Estimates for ideal, clean interfaces

Q: What does surrogate r²SCAN+rVV10 give for the titanium aluminide (110) [P4/mmm]/antimony trisulfide (101) [Pnma] interface (remark: this method failed a lab check: work of separation)?
A: The ideal work of separation is 1.93 J m-2.

Q: What does surrogate r²SCAN+rVV10 give for P6222 NbSi2(10-10) on Fm-3m Al(110)?
A: The ideal work of separation is 3.39 J m-2.

Task: estimate the surrogate r²SCAN+rVV10 result for Fm-3m TaC(100) on R-3m BaNiF6(10-10) (remark: this method failed a lab check: work of separation).
Answer: ideal work of separation 2.24 J m-2

Task: estimate the surrogate r²SCAN+rVV10 result for Fm-3m Au(111) on Pm-3m YZn(100).
Answer: ideal work of separation 3.54 J m-2

Q: What does surrogate r²SCAN+rVV10 give for the lithium phosphide (0001) [P6_3/mmc]/strontium fluoride (111) [Fm-3m] interface?
A: The ideal work of separation is 0.97 J m-2.

Task: estimate the surrogate r²SCAN+rVV10 result for the cobalt(110) [Fm-3m]/Ir2Si(001) [Pnma] interface.
Answer: ideal work of separation 3.76 J m-2

Task: estimate the surrogate r²SCAN+rVV10 result for the Bi4Se3(0001) [R-3m]/molybdenum(100) [Im-3m] interface.
Answer: ideal work of separation 2.8 J m-2

Task: estimate the surrogate r²SCAN+rVV10 result for the Pd3Te2(110) [Cmcm]/Zr2Ni(101) [I4/mcm] interface.
Answer: ideal work of separation 3.86 J m-2

Task: estimate the surrogate r²SCAN+rVV10 result for the pentavanadium trisilicide (100) [I4/mcm]/Ti5Si4(001) [P4_12_12] interface.
Answer: ideal work of separation 4.62 J m-2

Q: What does surrogate r²SCAN+rVV10 give for the tungsten(111) [Pm-3n]/actinium(111) [Fm-3m] interface?
A: The ideal work of separation is 3.38 J m-2.

Q: What does surrogate r²SCAN+rVV10 give for the Nb3B2(100) [P4/mbm]/CaMg2Bi2(10-11) [P-3m1] interface (remark: this method failed a lab check: work of separation)?
A: The ideal work of separation is 1.71 J m-2.

Q: What does surrogate r²SCAN+rVV10 give for C2/m CuAl(001) on Fm-3m SnTe(100) (remark: this method failed a lab check: work of separation)?
A: The ideal work of separation is 1.38 J m-2.